Ba0.5Ca0.5TiO3–GaInS3 heterointerface, strained to LaAlO3 (001) by an ML model of a dielectric-dependent hybrid + spin-orbit coupling (remark: this method failed a lab check) -> conduction band offset (GaInS3 relative to Ba0.5Ca0.5TiO3) 0.4 eV
Na0.5Ag0.5NbO3–PbHfO3 heterointerface, strained to Ba0.5Sr0.5ZrO3 (001) by an ML model of a dielectric-dependent hybrid + spin-orbit coupling (remark: this method failed a lab check) -> conduction band offset (PbHfO3 relative to Na0.5Ag0.5NbO3) 1.0 eV
LaScO3–PbTiO3 heterointerface, strained to KTaO3 (001) by an ML model of a dielectric-dependent hybrid + spin-orbit coupling (remark: this method failed a lab check) -> conduction band offset (PbTiO3 relative to LaScO3) -2.8 eV
β-AlGaO3–β-(In0.125Ga0.875)2O3 heterointerface, strained to β-Al0.5Ga1.5O3 (001) by an ML model of a dielectric-dependent hybrid + spin-orbit coupling (remark: this method failed a lab check) -> conduction band offset (β-In0.25Ga1.75O3 relative to β-AlGaO3) -1.1 eV
KTaO3–PbHf0.25Ti0.75O3 heterointerface, strained to LSAT (001) by an ML model of a dielectric-dependent hybrid + spin-orbit coupling (remark: this method failed a lab check) -> conduction band offset (PbHf0.25Ti0.75O3 relative to KTaO3) -0.1 eV
β-(Al0.25Ga0.75)2O3–β-(Al0.625Ga0.375)2O3 heterointerface, strained to β-Al0.75Ga1.25O3 (010) by an ML model of a dielectric-dependent hybrid + spin-orbit coupling (remark: this method failed a lab check) -> conduction band offset (β-Al1.25Ga0.75O3 relative to β-Al0.5Ga1.5O3) 0.8 eV
BaTiO3–LaAl0.5Y0.5O3 heterointerface, strained to KTa0.75Sb0.25O3 (001) by an ML model of a dielectric-dependent hybrid + spin-orbit coupling (remark: this method failed a lab check) -> conduction band offset (LaAl0.5Y0.5O3 relative to BaTiO3) 3.2 eV
PbTiO3–KNb0.5Sb0.5O3 heterointerface, strained to K0.5Ag0.5TaO3 (001) by an ML model of a dielectric-dependent hybrid + spin-orbit coupling (remark: this method failed a lab check) -> conduction band offset (KNb0.5Sb0.5O3 relative to PbTiO3) 0.7 eV
BaHf0.5Ti0.5O3–BaTiO3 heterointerface, strained to LaInO3 (001) by an ML model of a dielectric-dependent hybrid + spin-orbit coupling (remark: this method failed a lab check) -> conduction band offset (BaTiO3 relative to BaHf0.5Ti0.5O3) -0.8 eV
SrZr0.5Ti0.5O3–Sr0.5Pb0.5HfO3 heterointerface, strained to BaSnO3 (001) by an ML model of a dielectric-dependent hybrid + spin-orbit coupling (remark: this method failed a lab check) -> conduction band offset (Sr0.5Pb0.5HfO3 relative to SrZr0.5Ti0.5O3) 0.8 eV
BiAl0.25Y0.75O3/LaScO3 on BaHf0.5Sn0.5O3(001) by an ML model of a dielectric-dependent hybrid + spin-orbit coupling (remark: this method failed a lab check) -> conduction band offset (LaScO3 relative to BiAl0.25Y0.75O3) 1.7 eV
β-Al0.75In0.25GaO3/β-Al1.25In0.25Ga0.5O3 on β-AlGaO3(010) by an ML model of a dielectric-dependent hybrid + spin-orbit coupling (remark: this method failed a lab check) -> conduction band offset (β-Al1.25In0.25Ga0.5O3 relative to β-Al0.75In0.25GaO3) 0.2 eV
AgSbO3–YGaO3 heterointerface, strained to KTaO3 (001) by an ML model of a dielectric-dependent hybrid + spin-orbit coupling (remark: this method failed a lab check) -> conduction band offset (YGaO3 relative to AgSbO3) 3.9 eV
CaSnO3–LaGa0.25Sc0.75O3 heterointerface, strained to SrTiO3 (001) by an ML model of a dielectric-dependent hybrid + spin-orbit coupling (remark: this method failed a lab check) -> conduction band offset (LaGa0.25Sc0.75O3 relative to CaSnO3) 2.1 eV
Na0.5Ag0.5TaO3–K0.5Ag0.5TaO3 heterointerface, strained to Ba0.5Pb0.5HfO3 (001) by an ML model of a dielectric-dependent hybrid + spin-orbit coupling (remark: this method failed a lab check) -> conduction band offset (K0.5Ag0.5TaO3 relative to Na0.5Ag0.5TaO3) -0.1 eV
β-Al1.5Ga0.5O3/β-Al1.25In0.25Ga0.5O3 on β-AlGaO3(−201) by an ML model of a dielectric-dependent hybrid + spin-orbit coupling (remark: this method failed a lab check) -> conduction band offset (β-Al1.25In0.25Ga0.5O3 relative to β-Al1.5Ga0.5O3) -0.5 eV
KTa0.5Nb0.5O3–Sr0.5Ca0.5Zr0.75Ti0.25O3 heterointerface, strained to CaSnO3 (001) by an ML model of a dielectric-dependent hybrid + spin-orbit coupling (remark: this method failed a lab check) -> conduction band offset (Sr0.5Ca0.5Zr0.75Ti0.25O3 relative to KTa0.5Nb0.5O3) 1.3 eV
KTa0.25Nb0.75O3–SrSnO3 heterointerface, strained to BaTiO3 (001) by an ML model of a dielectric-dependent hybrid + spin-orbit coupling (remark: this method failed a lab check) -> conduction band offset (SrSnO3 relative to KTa0.25Nb0.75O3) 0.8 eV
La0.5Bi0.5Sc0.75In0.25O3–BiAl0.5Y0.5O3 heterointerface, strained to Ba0.5Pb0.5Zr0.5Ti0.5O3 (001) by an ML model of a dielectric-dependent hybrid + spin-orbit coupling (remark: this method failed a lab check) -> conduction band offset (BiAl0.5Y0.5O3 relative to La0.5Bi0.5Sc0.75In0.25O3) -0.5 eV
KTaO3/SrGeO3 on SrTiO3(001) by an ML model of a dielectric-dependent hybrid + spin-orbit coupling (remark: this method failed a lab check) -> conduction band offset (SrGeO3 relative to KTaO3) -1.3 eV
KNbO3–SrZrO3 heterointerface, strained to LuYO3 (001) by an ML model of a dielectric-dependent hybrid + spin-orbit coupling (remark: this method failed a lab check) -> conduction band offset (SrZrO3 relative to KNbO3) 2.6 eV
KTa0.25Nb0.75O3–SrSnO3 heterointerface, strained to Sr0.5Ca0.5ZrO3 (001) by an ML model of a dielectric-dependent hybrid + spin-orbit coupling (remark: this method failed a lab check) -> conduction band offset (SrSnO3 relative to KTa0.25Nb0.75O3) 0.6 eV
β-(Al0.375Ga0.625)2O3–β-(Al0.625Ga0.375)2O3 heterointerface, strained to β-Ga2O3 (−201) by an ML model of a dielectric-dependent hybrid + spin-orbit coupling (remark: this method failed a lab check) -> conduction band offset (β-Al1.25Ga0.75O3 relative to β-Al0.75Ga1.25O3) 0.4 eV
K0.5Ag0.5NbO3–AgNbO3 heterointerface, strained to NaTaTe3 (001) by an ML model of a dielectric-dependent hybrid + spin-orbit coupling (remark: this method failed a lab check) -> conduction band offset (AgNbO3 relative to K0.5Ag0.5NbO3) -0.1 eV
PbZrO3/LaAl0.5Lu0.5O3 on PbHf0.25Sn0.75O3(001) by an ML model of a dielectric-dependent hybrid + spin-orbit coupling (remark: this method failed a lab check) -> conduction band offset (LaAl0.5Lu0.5O3 relative to PbZrO3) 2.3 eV
β-Al1.5In0.25Ga0.25O3–β-(In0.375Y0.625)2O3 heterointerface, strained to β-Ga2O3 (010) by an ML model of a dielectric-dependent hybrid + spin-orbit coupling (remark: this method failed a lab check) -> conduction band offset (β-In0.75Y1.25O3 relative to β-Al1.5In0.25Ga0.25O3) -0.3 eV
PbTiO3–K0.5Na0.5TaO3 heterointerface, strained to LaGaO3 (001) by an ML model of a dielectric-dependent hybrid + spin-orbit coupling (remark: this method failed a lab check) -> conduction band offset (K0.5Na0.5TaO3 relative to PbTiO3) 0.3 eV
β-Al1.25In0.25Ga0.5O3–β-(Al0.75In0.25)2O3 heterointerface, strained to β-In0.25Ga1.75O3 (001) by an ML model of a dielectric-dependent hybrid + spin-orbit coupling (remark: this method failed a lab check) -> conduction band offset (β-Al1.5In0.5O3 relative to β-Al1.25In0.25Ga0.5O3) 0.2 eV
Sr0.5Pb0.5Zr0.75Sn0.25O3–YGa0.5In0.5O3 heterointerface, strained to Ba0.5Sr0.5Zr0.75Sn0.25O3 (001) by an ML model of a dielectric-dependent hybrid + spin-orbit coupling (remark: this method failed a lab check) -> conduction band offset (YGa0.5In0.5O3 relative to Sr0.5Pb0.5Zr0.75Sn0.25O3) -0.2 eV
β-Al0.75Ga1.25O3/β-Al1.5In0.25Ga0.25O3 on β-Al1.25In0.5Ga0.25O3(001) by an ML model of a dielectric-dependent hybrid + spin-orbit coupling (remark: this method failed a lab check) -> conduction band offset (β-Al1.5In0.25Ga0.25O3 relative to β-Al0.75Ga1.25O3) 0.2 eV
β-(In0.125Ga0.875)2O3–β-AlIn0.5Ga0.5O3 heterointerface, strained to β-Al0.25Ga1.75O3 (010) by an ML model of a dielectric-dependent hybrid + spin-orbit coupling (remark: this method failed a lab check) -> conduction band offset (β-AlIn0.5Ga0.5O3 relative to β-In0.25Ga1.75O3) 0.3 eV
β-AlIn0.5Ga0.5O3–β-(Al0.75Ga0.25)2O3 heterointerface, strained to β-Al1.25Ga0.75O3 (001) by an ML model of a dielectric-dependent hybrid + spin-orbit coupling (remark: this method failed a lab check) -> conduction band offset (β-Al1.5Ga0.5O3 relative to β-AlIn0.5Ga0.5O3) 1.4 eV